Estimates for ideal, clean interfaces

ML-estimated r2SCAN+rVV10 run on trichromium silicide (100) [Pm-3n]/IrGe4 (10-11) [P3121] interface finished: ideal work of separation (W_sep) = 3.23 J m⁻²
ML-estimated r2SCAN+rVV10 run on ruthenium (0001) [P63/mmc]/TmAu (100) [Pm-3m] interface finished: ideal work of separation (W_sep) = 3.92 J m⁻²